Rough figures, taken from calculations and perturbed at random.

For the vacancy-boron pair (V$_{\mathrm{Ge}}$–B$_{\mathrm{Si}}$) in zinc-blende SiGe (ordered arrangement of the alloy atoms) (remark: B_Si–v_Ge(0) can rearrange into a lower defect; B_Si–v_Ge(-1) can rearrange into a lower defect), we find the approximate HSE06 hybrid DFT (-/0) level relative to the valence band maximum to be about 0.75 eV.
For C on O's site next to W on Hf's site in HfZrO4 (Pc, an ordered alloy), approximate HSE06 hybrid DFT gives the binding energy E$_b$ (> 0 is attractive) for neutral pair from neutral constituents as 3.86 eV.
[approximate r2SCAN meta-GGA] The 3D migration barrier for He$_{\mathrm{i}}$ migration in cubic indium phosphide (F-43m, zinc-blende, net charge 0) is about 0.87 eV.
The approximate r²SCAN+rVV10 with HSE06 band edges p-SBH for the ML WS$_2$/PtTe$_2$ interface (remark: this method failed a lab check: a barrier's change between two contacts, against spectra) is about 1.3 eV.
If you need the ΔE$_{seg}$ per defect for the S-doped Σ = 13 (320) boundary in molybdenum (second configuration) with dopants replacing the host atoms at the expanded site and the compressed site, approximate r²SCAN (Ansatz, relaxing) gives about -2.55 eV.
Property: solute–vacancy pair binding energy (negative = repulsive); system: vacancy-mediated vanadium diffusion on the iridium sublattice in cubic iridium (Fm-3m, fcc); approximate r2SCAN meta-GGA value: about -0.21 eV.
Next is Al$_{0.25}$Ga$_{0.75}$As on GaAs(001) with H incorporated interstitially at the interface (incorporated dose: 1.56x10^14 at/cm2), where approximate HSE06 hybrid DFT puts the impurity segregation energy (interface minus bulk GaAs) at about -0.08 eV.
For N$_{\mathrm{i}}$ migration in tetragonal titanium dioxide (I4$_1$/amd, anatase, singly negative), the approximate r2SCAN meta-GGA activation barrier for 3D migration (upper bound) is 1.6 eV.
For the binding energy E$_b$ (> 0 is attractive) for C$_{\mathrm{Si}}^{0}$ + O$_{\mathrm{i}}^{+}$ → (C$_{\mathrm{Si}}$-O$_{\mathrm{i}}$)$^{+}$ of the oxygen-carbon pair (O$_{\mathrm{i}}$–C$_{\mathrm{Si}}$) in alpha-quartz silica (P3$_2$21), approximate r2SCAN meta-GGA yields 1.8 eV.
